# Approximate values from a learned model for materials that may not exist (not simulated directly)

a-(CaO)0.517(Al2O3)0.124(ZnO)0.202(ZrO2)0.157 | ML-r2SCAN (remark: a learned potential made the glass) | static dielectric constant ε_0: 14
film of monoclinic strontium metaniobate (011) on cubic barium sulfide (100) | ML-r2SCAN+rVV10 with HSE06 band edges | valence band offset (SrNb2O6 relative to BaS): -1.9 eV